HgZnS₂ (No. 8) was studied in ML-r2SCAN meta-GGA (remark: without LO-TO splitting), where its maximum zone-center phonon frequency (no LO-TO splitting) equals 315 1/cm. Within ML-r2SCAN+rVV10, TlHgSe (No. 12) is found to have a K_0 of 19.6 GPa. A (001)-oriented surface of Sc₂ZrTaNiOs₃ (No. 25) was studied in ML-r2SCAN meta-GGA, where its E_surf equals 2.31 J m⁻². amorphous S-As-Sb-Si (11 at.% As, 9 at.% Sb and 4 at.% Si, balance S) was studied in an ML model of a learned potential, where its volumetric mass density equals 2.68 g/cm^3.